These calculated values have been blurred a little, so none is exact

[approximate HSE06] 4H-SiC (P63mc), single H interstitial and the C-on-Si substitution on neighbouring sites: binding energy (positive if they attract) (Fermi level at the valence band's top) = 1.58 eV
[approximate HSE06] orthorhombic Si2N2O, H interstitial next to an extra, interstitial H atom (remark: the host may rearrange around H_i–H_i(-2)): binding energy when E_F lies at the conduction band's bottom = -0.5 eV
[approximate r2SCAN] bixbyite Y2O3, Cl_i(-1): migration barrier (in all three dimensions) = 2.25 eV
[approximate HSE06] HfZrO4 (Pc), first-neighbour pair formed by La at a site normally held by Zr and a single Y atom replacing Zr, an ordered alloy: binding energy with the Fermi level at the conduction band's bottom = 0.02 eV
[approximate r2SCAN] HfO2 (P21/c), +2 state of Ni on interstitial sites, monoclinic (remark: At the highest saddle the closed shell isn't the lowest electronic state; If the spin changes on the way, to 2 unpaired electrons, the barrier in r2SCAN could be as low as 3.27 eV; If the spin changes on the way, to 2 unpaired electrons, the barrier in HSE06 could be as low as 3.10 eV): migration barrier (within the (1 0 0) plane) = 3.48 eV
[approximate HSE06] 2H-WS2 (P63/mmc), nearest-neighbor pair of a N atom occupying a S site and a Mo_W substitution: complex binding energy with E_F at the conduction band's bottom = -0.35 eV
[approximate HSE06] diamond-cubic Ge, H atom at an interstitial site: transition level above valence band (+1/-1) = 0.35 eV
[approximate HSE06] hexagonal La2O3, mobile interstitial He in the 0 charge state (remark: The lowest form's or the saddle's largest moves, in the smaller cell and then in HSE06, add up to over 0.8 Å, so HSE06's value is less sure): kinetic barrier to long-range diffusion (within the (0 0 1) plane) = 1.06 eV
[approximate HSE06] α-quartz SiO2, C substituting for Si in the first coordination shell of K at an interstitial site: binding energy (attraction positive) for C_Si(+1) + K_i(+1) → C_Si–K_i(+2) = 0.17 eV
[approximate HSE06] diamond, N substituting for C immediately neighbouring substitutional S on the C site: E_B (neutral) = 2.19 eV
[approximate HSE06] monoclinic ZrO2, Hf_Zr-La_Zr pair (remark: the host may rearrange around La_Zr(+2)): binding energy of the complex formed via Hf_Zr(0) + La_Zr(+2) → Hf_Zr–La_Zr(+2) = 0.2 eV
[approximate HSE06] β-Ga2O3, Be_Ga-Ti_Ga complex: complex binding energy for total charge 0 = 1.09 eV
[approximate HSE06] cubic Sc2O3 (Ia-3), Al_Sc-Mg_Sc pair (remark: the host may rearrange around Al_Sc–Mg_Sc(+1)): +1/0 level, VBM-referenced = 0.64 eV
[approximate r2SCAN] zinc-blende InP, Sn_In bound to a nearest-neighbour In vacancy in charge state -2: migration energy (in all three dimensions) = 2.14 eV
[approximate HSE06] cubic ZnSe, 1NN complex of a single H interstitial with a single Se vacancy: complex binding energy with E_F at mid-gap = 1.99 eV
[approximate HSE06] c-BN, complex of substitutional Si on the B site and the Si_B substitutional defect at nearest-neighbour separation: energy gain upon Si_B(+1) + Si_B(+1) → Si_B–Si_B(+2) = -1.27 eV
[approximate HSE06] zinc-blende BAs, nearest-neighbour configuration of a single As vacancy and a single Si atom replacing As (remark: Si_As–v_As(+1) can rearrange into a lower defect; Si_As–v_As(0) can rearrange into a lower defect; at or just beyond a band edge in HSE06): ε(+1/0) measured down from the conduction band edge = 2.36 eV
[approximate HSE06] Si-I, substitutional N on the Si sublattice paired with Pt on the Si site (remark: N_Si–Pt_Si(-1) has rearranged away from the named sites): pair binding energy (N_Si(0) + Pt_Si(-1) → N_Si–Pt_Si(-1)) = 1.7 eV
[approximate HSE06] InGaZnO4 (P2/m), F_i-H_i pair, an ordered alloy (remark: F_i–H_i(+2) is lower with its parts further apart; the host may rearrange around F_i–H_i(+2)): +2/+1 ionization level above the VBM = 0.32 eV
[approximate HSE06] Al2O3 (C2/m), vacancy-mediated Zr_Al (V_Al partner) in charge state -2, θ-phase: activation energy for migration (along [0 1 0]) = 2.19 eV
[approximate HSE06] MgO (Fm-3m), Na at a site normally held by Mg adjacent to a vacancy on the Mg sublattice: association energy for Na_Mg(-1) + v_Mg(-1) → Na_Mg–v_Mg(-2) = -0.36 eV
[approximate HSE06] wurtzite AlN, vacancy left by a missing N atom in the first coordination shell of the Hf_Al substitutional defect: complex binding energy, Hf_Al(+1) + v_N(0) → Hf_Al–v_N(+1) = 1.09 eV
[approximate HSE06] rutile GeO2 (P42/mnm), Sb on Ge's site next to a vacancy of Ge (remark: the host may rearrange around Sb_Ge–v_Ge(0)): transition level above valence band (0/-2) = 1.35 eV
[approximate HSE06] wurtzite ZnO, Li_Zn substitutional defect next to Na at a site normally held by Zn: transition level above valence band (-1/-2) = 0.8 eV
[approximate HSE06] rhombohedral perovskite LaAlO3, vacancy of Al next to interstitial H (remark: the host may rearrange around v_Al–H_i(+2); the host may rearrange around v_Al–H_i(+1)): thermodynamic charge transition level (+2/+1) from the valence band = 0.25 eV
[approximate r2SCAN] GaAs, 0 state of interstitially diffusing O, zinc-blende: rate-limiting migration barrier (in all three dimensions) = 1.76 eV
[approximate HSE06] zinc-blende GaSb, Ga_Sb substitutional defect and the H_i defect side by side: energy gain upon Ga_Sb(-2) + H_i(+1) → Ga_Sb–H_i(-1) = 0.79 eV
[approximate r2SCAN] SrTiO3, Ca atom at an interstitial site in the +2 charge state, tetragonal: migration enthalpy (in all three dimensions) = 1.13 eV
[approximate HSE06] zircon-type HfSiO4, La on Hf's site next to Si on Hf's site: binding energy (positive if they attract) (La_Hf(-1) + Si_Hf(+1) → La_Hf–Si_Hf(0)) = 0.98 eV
[approximate HSE06] MoS2, S-site N with an adjacent S vacancy [-1], bulk 2H, unpaired electrons: 2: diffusion barrier (within the (0 0 1) plane) = 2.32 eV
[approximate HSE06] bixbyite In2O3 (Ia-3), substitutional Ge on the In sublattice paired with a Zn_In substitution: binding energy (Fermi level at the conduction band's bottom) = 0.62 eV
[approximate r2SCAN] wurtzite GaN, P atom at an interstitial site [+3]: energy barrier for diffusion (excluding formation) (within the (0 0 1) plane) = 1.02 eV